Estimates, from a fitted model

Each compound, then its ML-estimated band gap [eV]
LiIn2AgS4: 2.4
Cu3NbS3.53Se0.47: 2.5
Zn0.2Ga0.56Sb0.8Te0.44: 0.77
RuS1.568Se0.392: 1.3
Cu2HgGe0.97Sn0.03S4: 1.4
TlB(ClO3)4: 5.1
K2SiSnS5: 2.8
La0.9Y0.1H3: 2.0